Estimates for ideal, clean interfaces

I41/amd ZrSiO4(110) on P42/mnm NiF2(100) by estimated r2SCAN+rVV10 → separation work 2.14 J/m²
orthorhombic VB (010) grown on trigonal Ti2O (10-10) by estimated r2SCAN+rVV10 → separation work 5.29 J/m²
trigonal Sc2C (0001) grown on rhombohedral Ni3Se2 (01-12) by estimated r2SCAN+rVV10 → separation work 2.34 J/m²
Fd-3m LiZn(100) on P63/mmc NiSb(10-11) by estimated r2SCAN+rVV10 → separation work 2.3 J/m²
P63/mmc NiSb(0001) on Fm-3m NiSi2(111) by estimated r2SCAN+rVV10 → separation work 3.84 J/m²
Ba (110)/Sr2TiO4 (001) by estimated r2SCAN+rVV10 (remark: this method failed a lab check: a work of adhesion's change between two substrates) → ideal work of separation (W_sep) 0.69 J/m²
Au (001)/LaB6 (111) by estimated r2SCAN+rVV10 (remark: this method has passed no lab check, and failed one on pairs that react) → ideal work of separation (W_sep) 1.78 J/m²
P63/mmc Ti2GaC(0001) on F-43m CuI(100) by estimated r2SCAN+rVV10 (remark: this method failed a lab check: work of separation) → separation work 2.22 J/m²
RuAl(110) on OsB2(110) (ruthenium diboride structure) by estimated r2SCAN+rVV10 (remark: this method has passed no lab check, and failed one on pairs that react) → ideal work of separation (W_sep) 4.34 J/m²
orthorhombic RuAs2 (010) grown on cubic SrMnO3 (110) by estimated r2SCAN+rVV10 → separation work 1.35 J/m²
cubic TaN (100) grown on cubic Ge (100) by estimated r2SCAN+rVV10 (remark: this method failed a lab check: work of separation) → separation work 1.72 J/m²
hexagonal Tc (10-11) grown on orthorhombic NiSi (111) by estimated r2SCAN+rVV10 → separation work 4.99 J/m²
pyrochlore Bi2Ru2O7 (111) grown on hexagonal InN (0001)B by estimated r2SCAN+rVV10 (remark: this method failed a lab check: work of separation) → separation work 2.44 J/m²
Pm-3m ThTe(100) on Pnma Ir2Si(100) by estimated r2SCAN+rVV10 → separation work 6.09 J/m²
tetragonal Zr3GeO8 (001) grown on orthorhombic ZnSiN2 (010) by estimated r2SCAN+rVV10 → separation work 2.99 J/m²
P21/m Nb2Se3(10-1) on Fm-3m Rh(111) by estimated r2SCAN+rVV10 → separation work 1.81 J/m²
cubic MgAu (110) grown on monoclinic Sc2Si2O7 (010) by estimated r2SCAN+rVV10 (remark: this method failed a lab check: work of separation) → separation work 1.29 J/m²
D0a TaNi3 (001) grown on tetragonal Pd4S (001) by estimated r2SCAN+rVV10 → separation work 4.02 J/m²
cubic FeCo (110) grown on ilmenite-type CaSnO3 (10-14) by estimated r2SCAN+rVV10 (remark: this method failed a lab check: work of separation) → separation work 1.88 J/m²
fcc Cu (100) grown on tetragonal BaCu2O2 (001) by estimated r2SCAN+rVV10 (remark: this method failed a lab check: work of separation) → separation work 1.45 J/m²
orthorhombic PtGe (101) grown on trigonal TiS2 (0001) by estimated r2SCAN+rVV10 (remark: this method failed a lab check: work of separation) → separation work 0.85 J/m²
Pm-3m BaSnO3(110) on P4/nmm BiOBr(001) by estimated r2SCAN+rVV10 → separation work 0.38 J/m²
orthorhombic Nb3B4 (001) grown on tetragonal W5Si3 (101) by estimated r2SCAN+rVV10 → separation work 5.15 J/m²
cubic PtAl (100) grown on orthorhombic SrSi6N8 (100) by estimated r2SCAN+rVV10 (remark: this method failed a lab check: work of separation) → separation work 2.59 J/m²